Estimates for ideal, clean interfaces

surrogate r²SCAN+rVV10 run on sodium (110) bonded to niobium pentoxide (110) (B-type pentoxide structure) (remark: this method failed a lab check: a work of adhesion's change between two substrates) finished: work of separation = 1.41 J/m²
surrogate r²SCAN+rVV10 run on HfRu (111) [Pm-3m] with a Mn2Au (001) [I4/mmm] overlayer finished: work of separation = 4.03 J/m²
surrogate r²SCAN+rVV10 run on zirconium disulfide (0001) [P-3m1] with a silver (111) [Fm-3m] overlayer (remark: this method failed a lab check: work of separation) finished: work of separation = 0.76 J/m²
surrogate r²SCAN+rVV10 run on KYS2 (0001) [R-3m] with a Zr5Te6 (10-10) [P-3m1] overlayer (remark: this method failed a lab check: work of separation) finished: work of separation = 0.25 J/m²
surrogate r²SCAN+rVV10 run on CaIn2P2 (0001) [P6_3/mmc] with a platinum (110) [Fm-3m] overlayer (remark: this method failed a lab check: work of separation) finished: work of separation = 3.23 J/m²
surrogate r²SCAN+rVV10 run on P21/c HfO2(10-1) on I4/mmm Ba2ZnN2(001) finished: work of separation = 1.51 J/m²
surrogate r²SCAN+rVV10 run on Fm-3m ZrC(100) on Im-3m Ta(110) finished: work of separation = 3.6 J/m²
surrogate r²SCAN+rVV10 run on cobalt aluminate (100) [Fd-3m] with an indium phosphide (100) [F-43m] overlayer finished: work of separation = 2.2 J/m²
surrogate r²SCAN+rVV10 run on vanadium diboride (10-11) [P6/mmm] with a MnIr (112) [P4/mmm] overlayer finished: work of separation = 3.81 J/m²
surrogate r²SCAN+rVV10 run on P21/m TaSe3(10-1) on Im-3m Cr(110) finished: work of separation = 1.87 J/m²
surrogate r²SCAN+rVV10 run on copper aluminum oxide (01-12) [R-3m] with an iridium triphosphide (100) [Im-3] overlayer finished: work of separation = 0.62 J/m²
surrogate r²SCAN+rVV10 run on P63/mmc Pr(0001) on Cmc21 WP2(021) finished: work of separation = 3.27 J/m²